arsenic triselenide [P2$_1$/c, no. 14], point defect Cd$_{As}$ by an ML model of the study of a defect (r²SCAN+rVV10, against HSE06's band edges, with one trapped carrier's self-interaction removed) (remark: further charges may be stable) -> defect formation energy (DFE) with E$_F$ at the center of the band gap, under defect-favoring growth conditions 0.87 eV
Ce$_2$Te$_5$ [Pbcn, no. 60], point defect N$_{Te}$, at the chemical potential limit most favorable to the defect by ML-r²SCAN with HSE06 band edges (remark: further charges may be stable) -> energy of defect formation with the Fermi level at the gap centre 3.02 eV
Zn$_3$Ca$_3$Te$_2$O$_{12}$ garnet, point defect La$_{Ca}$, at the chemical potential limit most favorable to the defect by ML-r²SCAN with HSE06 band edges (remark: further charges may be stable) -> energy of defect formation with the Fermi level at the gap centre -0.67 eV
Ti$_5$CaO$_{11}$ [P2$_1$/c, no. 14], point defect H$_{i}$ by an ML model of the study of a defect (r²SCAN, against HSE06's band edges, with one trapped carrier's self-interaction removed) (remark: further charges may be stable) -> defect formation energy (DFE) with E$_F$ at the center of the band gap, under defect-favoring growth conditions -0.35 eV
columbite magnesium niobate, point defect H$_{O}$, at the chemical potential limit most favorable to the defect by ML-r²SCAN with HSE06 band edges (remark: further charges may be stable) -> energy of defect formation with the Fermi level at the gap centre 0.11 eV
lead bromide [Pnma, no. 62], point defect H$_{i}$ by an ML model of the study of a defect (r²SCAN+rVV10, against HSE06's band edges) (remark: further charges may be stable) -> defect formation energy (DFE) with E$_F$ at the center of the band gap, under defect-favoring growth conditions 1.71 eV
BeCdSe$_2$ [I$\bar{4}$2d, no. 122], point defect Cd$_{i}$, at the chemical potential limit most favorable to the defect by ML-r²SCAN with HSE06 band edges (remark: further charges may be stable) -> energy of defect formation with the Fermi level at the gap centre 2.58 eV
HgZnSi$_2$As$_4$ [I$\bar{4}$, no. 82], point defect Te$_{i}$ by an ML model of the study of a defect (r²SCAN, against HSE06's band edges) (remark: further charges may be stable) -> defect formation energy (DFE) with E$_F$ at the center of the band gap, under defect-favoring growth conditions 3.46 eV